Values estimated by a neural network for possibly hypothetical materials (not first-principles results):

We ran ML-r2SCAN+rVV10 with HSE06 band edges on an In-on-Li antisite (In_Li) in In3LiP2S2 [No. 115] (remark: further charges may be stable) and found that its E(-/0) - E_VBM is 2.1 eV. We ran ML-r2SCAN+rVV10 on monolayer ZrS3 on Ir(110) and found that its unrelaxed separation energy per unit area is 3.4 J m-2. When NH4MgPO4·H2O [No. 7] is calculated with ML-r2SCAN+U+rVV10, the bulk modulus B_0 is 51 GPa. When LaBaSeN [No. 29] is calculated with ML-r2SCAN meta-GGA, the high-frequency relative permittivity is 5.6. We ran ML-DFT (PBEsol) on the titanium molybdenum boride Ti2MoB2 [No. 127] and found that its bulk modulus B_0 is 235 GPa. When Ru2HfSn intermetallic [No. 225] is calculated with ML-PBEsol with spin–orbit coupling, the room-temperature resistivity is 23 μΩ cm. When a Pm-3n V3Sn(111)/Fm-3m PrH2(111) junction is calculated with ML-r2SCAN+rVV10 (remark: this method failed a lab check), the work of separation W_sep is 2.3 J m-2. When Co incorporated on the Sc sublattice (Co_Sc) in scandium disilicate (Sc2Si2O7) [No. 12] is calculated with ML-r2SCAN with HSE06 band edges (remark: further charges may be stable), the E(-/0) - E_VBM is 2.8 eV. We ran ML-r2SCAN meta-GGA on amorphous C75La25 oxide (remark: a learned potential made the glass) and found that its dielectric constant κ (static) is 10. When Cu4Te3Se5I3Br [No. 2] is calculated with ML-r2SCAN+rVV10, the m_e* is 1.0 m0. When the (20-1) surface of LaZn7Au3 [C2/m] is calculated with an ML model of the study of adsorption in HSE06+D4 (starting from r2SCAN's structures), the energy change on hydrogen adsorption using the HSE06 hybrid functional with Grimme's D4 dispersion is -0.2 eV. When AlAs0.6875P0.3125/Si0.21875Ge0.78125 on Ge0.9Sn0.1(001) is calculated with ML-HSE06 with spin–orbit coupling (remark: this method failed a lab check), the valence band offset of AlAs0.6875P0.3125 with respect to Si0.21875Ge0.78125 is -1.1 eV. When AlGaAs (Al content 12.5%)/InAlAs (In content 50%), pseudomorphic on In0.34Al0.66As(110) is calculated with ML-HSE06 with spin–orbit coupling (remark: this method failed a lab check), the valence band offset of Al0.125Ga0.875As with respect to In0.5Al0.5As is 0.2 eV. When the magnesium zinc antimonide MgZn2Sb2 [No. 137] is calculated with ML-r2SCAN+rVV10, the G is 20 GPa. When Si22Se78 glass is calculated with ML-r2SCAN+D3 (remark: a learned potential made the glass), the formation energy per atom (ΔE_f) is -0.2 eV per atom. We ran ML-r2SCAN with HSE06 band edges on the ScAg/SiGe(110) interface (remark: this method failed a lab check) and found that its Φ_Bn is 0.5 eV.